Ta13Ge9S18 (space group No. 166) by ML-r2SCAN+rVV10 => G 57 GPa
TaSn2/3C-SiC (001) interface by ML-r2SCAN with HSE06 band edges (remark: this method failed a lab check) => Schottky barrier Φn 0.45 eV
La4BiO4I (space group No. 65) by ML-r2SCAN => low-frequency dielectric constant 21.3
Eu7Cl2F12 (space group P-6), at 300 K by ML-r2SCAN => isotope-pure lattice thermal conductivity (LTC) 1.56 W m-1 K-1
NiTeO2(OH) (space group No. 36) by ML-r2SCAN+U (remark: without LO-TO splitting) => highest phonon wavenumber at q = 0 (without LO–TO splitting) 3557 cm-1
LaRh2Si2 (space group No. 129) by ML-r2SCAN+rVV10 => formation energy per atom -1.10 eV per atom
LaZrF7 (space group No. 4) by ML-r2SCAN => compression modulus 39.7 GPa
Ca2Ga2In (space group No. 12) by ML-r2SCAN => plasma frequency 3.06 eV
Fe2CoPd6 (space group No. 69) by ML-r2SCAN => G 63 GPa
Ga4Ge11As10Se75 glass (at.%) by ML-r2SCAN+rVV10 (remark: a learned potential made the glass) => Young's modulus 14.4 GPa
PdCrO4 (space group No. 114) by ML-r2SCAN => effective mass of electrons 2.28 m_e
Al(001) on BeO(11−20) (wurtzite structure) by ML-r2SCAN+rVV10 with HSE06 band edges => Schottky barrier Φn 4.50 eV
KPt4Ge2 (110) (space group No. 136) by ML-RPBE => energy of oxygen adsorption with the revised Perdew–Burke–Ernzerhof (RPBE) functional 0.83 eV
junction between In0.5Ga0.5As and In0.25Al0.75As0.75Sb0.25 (substrate: AlAs0.625P0.375(001)) by ML-HSE06 + spin-orbit coupling (remark: this method failed a lab check) => valence-band offset (In0.5Ga0.5As minus In0.25Al0.75As0.75Sb0.25) 0.02 eV
Na6Co6PIO14 (space group No. 62) by ML-r2SCAN => estimated band gap 0.85 eV
junction between BaHf0.75Ge0.25O3 and PbHfO3 (substrate: BaZr0.5Sn0.5O3(001)) by an ML model of a dielectric-dependent hybrid + spin-orbit coupling (remark: this method failed a lab check) => conduction-band offset (PbHfO3 minus BaHf0.75Ge0.25O3) -1.37 eV
amorphous Si51K27Ni22 oxide by ML-r2SCAN+rVV10 (remark: a learned potential made the glass) => density (d) 2.59 g cm⁻³
Hf2TaAg (space group No. 123) by ML-PBEsol => G 46.1 GPa
Gd6TeS12 (space group R-3), neutral Te vacancy, Te-rich by ML-r2SCAN => formation energy E_f 3.34 eV
Nb2O5–Ta2O5–La2O3 glass (50 mol% Nb2O5, 32 mol% Ta2O5, 18 mol% La2O3) by ML-r2SCAN+rVV10 (remark: a learned potential made the glass) => density (d) 5.77 g cm⁻³
In7Sb9Te84 glass (at.%) by ML-r2SCAN+rVV10 (remark: a learned potential made the glass) => Young's modulus 20.6 GPa
Ge15Te21Se64 glass (at.%) by ML-r2SCAN with HSE06's shift (remark: a learned potential made the glass; this method failed a lab check) => estimated Tauc gap 1.21 eV
Ba6Ca5 (space group No. 71) by ML-r2SCAN => ρ(300 K) 101 μΩ-cm
TmScP10 (space group No. 167) by ML-r2SCAN+rVV10 (remark: 4f levels left out) => estimated band gap 0.35 eV